Rough figures, taken from calculations and perturbed at random

According to approximate HSE06, Ta at a site normally held by Hf directly beside substitutional La on the Zr site in Hf0.5Zr0.5O2 in hafnia's polar orthorhombic form, with Hf and Zr in alternate (001) planes (remark: some electrons of La_Zr–Ta_Hf(-4) may be the host's own) has an energy of the -1/-4 transition below the conduction band bottom of 0.14 eV. According to approximate HSE06, substitutional phosphorus on the silicon sublattice beside phosphorus on the silicon site in 4H-SiC has a binding energy associated with P_Si(+1) + P_Si(+1) + e⁻ → P_Si–P_Si(+1) of -0.27 eV. According to approximate HSE06, substitutional fluorine on the oxygen sublattice next to yttrium at a hafnium site in HfO2 in Pca21 has an energy of the +1/0 transition above the valence band top of 0.14 eV. At the approximate r2SCAN level, migration of interstitial Pd in GaN in P63mc (wurtzite, charge +2, unpaired electrons: 2) (remark: If the spin changes on the way, to 0 unpaired electrons, the barrier in r2SCAN could be as low as 0.41 eV; If the spin changes on the way, to 0 unpaired electrons, the barrier in HSE06 could be as low as 0.44 eV) shows a migration energy (within the (0 0 1) plane) of 0.98 eV. At the approximate HSE06 level, the N_O-Y_Ge pair in alpha-quartz GeO2 in P3121 (remark: N_O–Y_Ge can rearrange into a lower defect; Y_Ge can rearrange into a lower defect) shows a binding energy for E_F pinned at the conduction band's bottom of -0.53 eV. According to approximate HSE06, Be at an Al site next to the Al vacancy in 2H-AlN (remark: Be_Al–v_Al can rearrange into a lower defect; v_Al can rearrange into a lower defect) has a binding energy (positive if they attract) (Be_Al(-1) + v_Al(-2) → Be_Al–v_Al(-3)) of -0.61 eV. At the approximate HSE06 level, interstitial F immediately neighbouring the Se_Si substitutional defect in silicon shows a binding energy for E_F pinned at the valence band's top of 0.56 eV. According to approximate HSE06, substitutional silicon on the scandium sublattice paired with a H_i interstitial in bixbyite Sc2O3 has a reaction energy gain for Si_Sc(-1) + H_i(-1) → Si_Sc–H_i(-2) of -0.77 eV. According to approximate r2SCAN, migration of interstitial Al in GaAs in F-43m (zinc-blende, charge +1) has a rate-limiting migration barrier (in all three dimensions) of 1.55 eV. According to approximate HSE06, the 1NN complex of C occupying one N site with the O-on-N substitution in hexagonal BN (remark: at or just beyond a band edge in HSE06) has a thermodynamic charge transition level (0/-1) from the valence band of 5.39 eV.